{"compound": "InGaAs (In fraction 0.75)/ZnCdTe (Zn fraction 0.5625) interface, (001) orientation, at the in-plane lattice constant of InP", "method": "ML-HSE06 with spin–orbit coupling", "remark": "this method failed a lab check", "electron barrier from the first layer into the second [eV]": 1.22}
{"compound": "monolayer HfS2 on ZrSiSe", "method": "ML-r2SCAN+rVV10 with HSE06 band edges", "remark": "this method failed a lab check", "electron barrier [eV]": 0.29}
{"compound": "AlTiTaO6", "space_group": "Pnc2", "system": "(015) surface, from the bulk band edges", "method": "ML-HSE", "ionization potential [eV]": 8.67}
{"compound": "amorphous Sb28As64Te8", "method": "ML-r2SCAN with HSE06's shift", "remark": "a learned potential made the glass; this method failed a lab check", "estimated Tauc gap [eV]": 0.44}